Surrogate-model predictions

| Crystal | Method | Remark | Work of separation [J/m^2] |
|---|---|---|---|
| hexagonal NbSe2(0001)/trigonal Li2CeP2(0001) interface | estimated r²SCAN+rVV10 | this method failed a lab check: work of separation | 0.6 |
| C2/c Pd5B2(201) on P42/mnm IrO2(100) | estimated r²SCAN+rVV10 | - | 2.48 |
| tetragonal TaMoN(001)/cubic Rb2TeCl6(100) interface | estimated r²SCAN+rVV10 | this method failed a lab check: work of separation | 0.48 |
| cubic PrH2(110)/orthorhombic IrSi(010) interface | estimated r²SCAN+rVV10 | - | 2.33 |
| trigonal HfTe2(0001)/TiSi2(001) [Cmcm] interface | estimated r²SCAN+rVV10 | - | 0.53 |
| Pm-3m TiIr3(111) on P4/mcc NbTe4(111) | estimated r²SCAN+rVV10 | - | 2.66 |
| Ag(001)–ZnTiO3(10−14) (ilmenite type) interface | estimated r²SCAN+rVV10 | this method failed a lab check: a work of adhesion's change between two substrates | 0.82 |
| tetragonal Hf2Si(211)/monoclinic Ga2O3(100) interface | estimated r²SCAN+rVV10 | this method failed a lab check: work of separation | 1.58 |
| tetragonal MoSi2(110)/C11b TaNi2(110) interface | estimated r²SCAN+rVV10 | - | 4.79 |
| cubic KBr(110)/cubic Si(100) interface | estimated r²SCAN+rVV10 | - | 0.48 |
| cubic Ca(110)/hexagonal MoP(10-10) interface | estimated r²SCAN+rVV10 | - | 2.86 |
| tetragonal Sr3Ti2O7(001)/tetragonal AlInP2(112) [zincblende (110)] interface | estimated r²SCAN+rVV10 | - | 0.81 |
| trigonal BaSb2O6(10-12)/tetragonal NiSi3P4(100) interface | estimated r²SCAN+rVV10 | - | 1.49 |
| full-Heusler Co2FeAl(110)/tetragonal PrOCl(001) interface | estimated r²SCAN+rVV10 | this method failed a lab check: work of separation | 0.47 |
| cubic AuZn(110)/monoclinic HfSe3(001) interface | estimated r²SCAN+rVV10 | this method failed a lab check: work of separation | 0.68 |
| P-3m1 TiTe2(0001) on Fd-3m ZnAl2O4(111) | estimated r²SCAN+rVV10 | this method failed a lab check: work of separation | 0.81 |
| trigonal ZrTe2(0001)/body-centered cubic Na(100) interface | estimated r²SCAN+rVV10 | - | 0.89 |
| rhombohedral SnSb2Te4(0001)/rhombohedral YI3(0001) interface | estimated r²SCAN+rVV10 | - | 0.22 |
| B2 PrCd(110)/α-SrTa2O6(001) interface | estimated r²SCAN+rVV10 | this method failed a lab check: work of separation | 1.43 |
| P-62m TaN(10-10) on P63/mmc Co(10-11) | estimated r²SCAN+rVV10 | - | 3.79 |
| Os(0001)–CaMoO4(001) (scheelite type) interface | estimated r²SCAN+rVV10 | this method failed a lab check: a work of adhesion's change between two substrates | 0.95 |
| cubic PdCu3(111)/trigonal SrZn2P2(0001) interface | estimated r²SCAN+rVV10 | this method failed a lab check: work of separation | 1.91 |
| InSe(0001) [P-6m2]/tetragonal PbTiO3(100) interface | estimated r²SCAN+rVV10 | - | 0.33 |
| cubic ScAs(100)/orthorhombic Ru2Si(001) interface | estimated r²SCAN+rVV10 | - | 2.21 |